Rough figures, taken from calculations and perturbed at random.

The approximate r2SCAN value of the binding energy (positive if they attract) (Zn_Sn(-2) + Zn_Sn(-2) → Zn_Sn–Zn_Sn(-4)) for Sn-site Zn next to Sn-site Zn in tetragonal rutile tin dioxide (remark: Zn_Sn–Zn_Sn(-4) may not be converged) is about -2.1 eV.
The approximate HSE06 data give the binding energy (positive if they attract) (Fermi level at the host's own trapped hole's level) for O-site F next to a vacant Ge site in quartz-type germanium dioxide (remark: a lower state of F_O–v_Ge(+2) may be missing; F_O–v_Ge can rearrange into a lower defect; v_Ge can rearrange into a lower defect) as 4.3 eV.
Estimated binding energy (positive if they attract) (Mg_Hf(-2) + Si_Hf(-1) → Mg_Hf–Si_Hf(-3)) for Hf-site Mg next to Hf-site Si in ferroelectric orthorhombic hafnium oxide (approximate HSE06): about 0.2 eV.
The table lists the approximate HSE06 binding energy (positive if they attract) (Fermi level at the conduction band's bottom) for Al-site Hf next to O-site N in alpha-alumina (remark: some electrons of Hf_Al(-2) may be the host's own) as about -0.06 eV.
In the approximate HSE06 description of S-site F next to S-site Se in molybdenite (molybdenum disulfide) (P63/mmc) (remark: F_S–Se_S(0) has its parts in two layers), the binding energy (positive if they attract) (Fermi level at mid-gap) is 0.0 eV.
If approximate HSE06 is used for Zr-site Ca next to Zr-site Ga in m-zirconia, the resulting binding energy (positive if they attract) (Fermi level at the conduction band's bottom) is -0.34 eV.
